Estimates from a network trained on simulations for real and hypothetical materials:

Task: estimate the ML-r²SCAN, quasi-harmonic to first order result for Ga3Co2Cu2Si [C2/m, No. 12].
Answer: mean linear thermal expansion coefficient at 300 K from r2SCAN 13.8 10⁻⁶/K

Task: estimate the ML-r2SCAN meta-GGA result for ordered Zn0.25Cd0.75 [Cmcm, No. 63].
Answer: ħω_p 7.72 eV

Task: estimate the ML-r²SCAN+U+rVV10 result for FePtCl6 [C2/c, No. 15] (remark: without LO-TO splitting).
Answer: highest phonon wavenumber at q = 0 (without LO–TO splitting) 349 cm-1

Q: What does ML-HSE06 hybrid DFT give for AgZnAsO4 [P21]?
A: The predicted bandgap is 2.91 eV.

Q: What does ML-r2SCAN meta-GGA give for Zr2Co deposited on 3C-SiC(100)?
A: The interfacial energy per unit area (γ_int) is 1.27 J/m².

Q: What does ML-HSE06 hybrid DFT give for the NaLiHfGeO5(102) surface [P21, No. 4] (from the bulk band edges)?
A: The ionization potential (IP) is 7.54 eV.

Task: estimate the ML-r²SCAN+rVV10 result for amorphous B85C15 at 1.886 g/cm³ (remark: a learned potential made the glass).
Answer: tensile modulus 213 GPa

Q: What does ML-r²SCAN+rVV10 give for the ICu5Br12(-111) surface [P-1, No. 2]?
A: The specific surface energy is 0.17 J/m².

Q: What does ML-r2SCAN meta-GGA give for ordered Ga2TeSe0.5S1.5 [Pm, No. 6] (temperature: 300 K)?
A: The κ_L (isotopically pure) is 4.2 W/m-K.

Q: What does ML-r2SCAN meta-GGA give for Rb2YGaSi4O12 [C2/c]?
A: The electron band mass is 0.50 mₑ.

Task: estimate the ML-r²SCAN+rVV10 result for a stack of two Sb2Se3 monolayers (remark: this method failed a lab check).
Answer: W_sep 0.302 J/m²

Q: What does ML-r²SCAN+rVV10 give for Co(0001) on SrF2(110) (fluorite structure) (remark: this method failed a lab check)?
A: The ideal work of separation is 0.50 J/m².